1. Sb2Se2O (No. 160): ML-r2SCAN + SOC CB spin-splitting coefficient α 0.9371 eV Å